Values estimated by a neural network for materials that may not exist (not calculations)

crystal, symmetry, functional, bulk modulus (K) [GPa]
rhombohedral Mg2Ni3Sb2, R-3m, ML-r2SCAN, 95
RuAuZn6, P4/mmm, ML-r2SCAN, 134
trigonal PdAcTeO6, P-31c, ML-r2SCAN, 121
Sn5Zr3Bi2O15, Cm, ML-r2SCAN, 72
NaMo8In, P4/nmm, ML-r2SCAN, 102
CsCuSiTe3, C2221, ML-r²SCAN+rVV10, 18
tetragonal ZrHfZnAl, P4mm, ML-r2SCAN, 112
tetragonal TaVMn2Ir2Al2, P-4m2, ML-r2SCAN, 253
La3Au4Ga7, C2/m, ML-r2SCAN, 87
Mn4Ag7Ge6, Im-3m, ML-r2SCAN, 85
tetragonal Ba2Pd4InAs3, P-4m2, ML-r2SCAN, 83
Bi2ZnO4, P4/ncc, ML-r2SCAN, 48
tetragonal Zr6RhCu, I4/mmm, ML-r2SCAN, 117
orthorhombic LiInBr4, P212121, ML-r²SCAN+rVV10, 12
NaSmGe, P-62m, ML-r2SCAN, 50
CaLi6Ag4, P-6m2, ML-r2SCAN, 36